Estimates from a network trained on simulations.

When SrMg2Mn11V2O24 (P21/m) is calculated with ML-r2SCAN+U, the elastic constant (C12) is 105 GPa.
When Al₄₀Co₃Mg₆Pd₂Y₄ (Fmm2) is calculated with ML-r²SCAN, the elastic constant (C12) is 51 GPa.